Estimates, from a fitted model

For each compound: ML-estimated Debye temperature θ_D [K]; ML-estimated volume per atom [Å^3]; ML-estimated bulk modulus K [gigapascals]; ML-estimated Young modulus [GPa]; ML-estimated thermal conductivity [W/mK]
CaOs4Se12 [Im-3]: 220 20.9 79 88 2.03
Nb0.2Mo0.8B2 [P6/mmm]: 740 8.58 281 458 49.8
RhTbB$_{3}$: 500 11.22 185 290 17.0
ZrNdI$_{3}$O$_{11}$: 280 15.41 51 71 1.10
Be3Fe2Ge6O18: 530 11.81 132 141 5.8
Si$_{6}$Ir$_{4}$Au$_{7}$: 220 15.64 177 142 22.2
CaGe$_{12}$Os$_{4}$: 330 17.18 142 158 4.40
Sn$_{0.95}$Bi$_{0.05}$S$_{2}$: 230 23.0 30.5 51 3.08
AuPbPr: 190 26.2 75 84 1.60
YIrSO: 250 16.17 127 124 10.6
V0.8Mo0.2: 370 14.08 182 126 33.2
As2Os0.27Ru0.73: 440 16.62 158 261 11.5
NiP$_{2}$Ir$_{2}$: 310 13.34 237 213 15.0
Pb$_{3}$FeS$_{7}$: 200 23.5 37.5 46.5 1.07
LaAsS: 320 23.6 83 107 2.07
PtYbSm: 160 25.2 75 64 6.5